formula	theory	remark	hole barrier from the first layer into the second [eV]
interface of LaScO3 with LaGa0.5Sc0.5O3, (001) orientation, at the in-plane lattice constant of SrTiO3	an ML model of a dielectric-dependent hybrid + spin-orbit coupling	this method failed a lab check	0.1
SrGeO3/CaTiO3 on NaTa0.5Sb0.5O3(001)	an ML model of a dielectric-dependent hybrid + spin-orbit coupling	this method failed a lab check	-0.1
interface of Ba0.5Pb0.5TiO3 with NaTa0.5Sb0.5O3, (001) orientation, at the in-plane lattice constant of CaHf0.25Sn0.75O3	an ML model of a dielectric-dependent hybrid + spin-orbit coupling	this method failed a lab check	1.5
interface of β-Al0.75In0.5Ga0.75O3 with β-(In0.25Ga0.75)2O3, (010) orientation, at the in-plane lattice constant of β-Al0.5In0.5GaO3	an ML model of a dielectric-dependent hybrid + spin-orbit coupling	this method failed a lab check	0.0
interface of β-Al0.75In0.25GaO3 with β-(Al0.75In0.25)2O3, (−201) orientation, at the in-plane lattice constant of β-AlIn0.25Ga0.75O3	an ML model of a dielectric-dependent hybrid + spin-orbit coupling	this method failed a lab check	0.1
interface of CaSnO3 with CaTiO3, (001) orientation, at the in-plane lattice constant of LaAlO3	an ML model of a dielectric-dependent hybrid + spin-orbit coupling	this method failed a lab check	-0.8
interface of K0.5Na0.5TaO3 with KTa0.25Nb0.75O3, (001) orientation, at the in-plane lattice constant of CaSnO3	an ML model of a dielectric-dependent hybrid + spin-orbit coupling	this method failed a lab check	-0.2
interface of BaHf0.75Ti0.25O3 with Y0.5Bi0.5ScO3, (001) orientation, at the in-plane lattice constant of BaSn0.5Ti0.5O3	an ML model of a dielectric-dependent hybrid + spin-orbit coupling	this method failed a lab check	-1.1
interface of Ca0.5Pb0.5HfO3 with PbSnO3, (001) orientation, at the in-plane lattice constant of AgTaO3	an ML model of a dielectric-dependent hybrid + spin-orbit coupling	this method failed a lab check	0.6
interface of β-(Al0.75In0.25)2O3 with β-Al0.5In0.25Ga1.25O3, (010) orientation, at the in-plane lattice constant of β-AlIn0.5Ga0.5O3	an ML model of a dielectric-dependent hybrid + spin-orbit coupling	this method failed a lab check	-0.4
β-AlIn0.5Ga0.5O3/β-Al0.5Ga1.5O3 on β-Al0.25In0.25Ga1.5O3(001)	an ML model of a dielectric-dependent hybrid + spin-orbit coupling	this method failed a lab check	0.0
PbTi0.25Ge0.75O3/PbTiO3 on La0.5Bi0.5AlO3(001)	an ML model of a dielectric-dependent hybrid + spin-orbit coupling	this method failed a lab check	-0.3
interface of YScO3 with PbSnO3, (001) orientation, at the in-plane lattice constant of LaAl0.5Y0.5O3	an ML model of a dielectric-dependent hybrid + spin-orbit coupling	this method failed a lab check	-0.5
interface of KTa0.5Sb0.5O3 with La0.5Bi0.5ScO3, (001) orientation, at the in-plane lattice constant of SrTiO3	an ML model of a dielectric-dependent hybrid + spin-orbit coupling	this method failed a lab check	-1.6
interface of β-Al0.75In0.25GaO3 with β-(Al0.375Ga0.625)2O3, (010) orientation, at the in-plane lattice constant of β-Al0.5In0.25Ga1.25O3	an ML model of a dielectric-dependent hybrid + spin-orbit coupling	this method failed a lab check	0.0
NaTa0.25Nb0.75O3/La0.5Bi0.5LuO3 on LaScO3(001)	an ML model of a dielectric-dependent hybrid + spin-orbit coupling	this method failed a lab check	-0.7